La2Be2SiO7 (C2/c) / ML-r2SCAN shifted to the HSE06 gap / efficiency of an ideal solar cell 0.5 μm thick by direct absorption 0.0 %
Rb2LiAlBr6 (P-3m1, no. 164) / ML-r2SCAN+rVV10 shifted to the HSE06 gap / efficiency of an ideal solar cell 0.5 μm thick by direct absorption 0.0 %